{"formula": "RbNiVO4", "sg": "R-3", "case": "vanadium antisite on the Rb site", "xc": "ML-HSE06", "remark": "further charges may be stable", "transition level above valence band (0/-1) [eV]": 3.78}